Predictions of a model fitted to DFT for real and hypothetical materials.

Ag2PZn (space group P-6m2, hexagonal), (10-10)-oriented surface by ML-BEEF-vdW, on RPBE's structures → adsorption energy of H by BEEF-vdW -0.01 eV
Ni4RhGaIn4 (space group R3m), (11-20) surface by ML-RPBE → adsorption energy of H by RPBE -0.28 eV
C5Hf2NbWZr (space group P6_3mc, hexagonal), (10-10)-oriented surface by ML-RPBE → adsorption energy of N by RPBE -0.88 eV
AlCMoY (space group P2/c, monoclinic), (100)-oriented surface by ML-RPBE → adsorption energy of H by RPBE -0.66 eV